# Output of a DFT surrogate for real and hypothetical materials

## Mn₂Zn₄In₉Pd₉ intermetallic (space group Pmmn, orthorhombic)
ML-r²SCAN results
Debye-averaged speed of sound: 2.17 km s⁻¹

## PdPt₉Sn₂ intermetallic (space group P4/mmm, tetragonal)
ML-r²SCAN results
Debye-averaged speed of sound: 1.99 km s⁻¹

## calcium niobium oxide Ca₄Nb₂O₉ (space group P3̄c1, trigonal)
ML-r²SCAN results
Debye-averaged speed of sound: 4.11 km s⁻¹

## CeAl14CdTc7 (space group R3m)
ML-r²SCAN results
Debye-averaged speed of sound: 3.97 km s⁻¹

## CuNi₂TeO₆ (space group P1, triclinic)
ML-r2SCAN+U results
Debye-averaged speed of sound: 3.63 km s⁻¹

## AlAgSn₂SO₄ (space group P2₁, monoclinic)
ML-r²SCAN results
Debye-averaged speed of sound: 2.47 km s⁻¹

## strontium palladium zinc antimonide SrPdZnSb₂ (space group Imm2, orthorhombic)
ML-r2SCAN+rVV10 results
Debye-averaged speed of sound: 1.82 km s⁻¹

## manganese palladium oxide MnPd₃O₆ (space group Cmmm, orthorhombic)
ML-r²SCAN results
Debye-averaged speed of sound: 3.49 km s⁻¹

## SrMg₂CrFe₇O₁₅ (space group Im3̄, cubic)
ML-r2SCAN+U results
Debye-averaged speed of sound: 4.85 km s⁻¹

## yttrium vanadium boride YV₂B₆ (space group P6/mmm, hexagonal)
ML-r²SCAN results
Debye-averaged speed of sound: 6.88 km s⁻¹

## KMnZn₃Co₆F₂₈ (space group P4/nmm, tetragonal)
ML-r2SCAN+U results
Debye-averaged speed of sound: 3.32 km s⁻¹

## W3Al (space group Pm-3n)
ML-r²SCAN results
Debye-averaged speed of sound: 3.49 km s⁻¹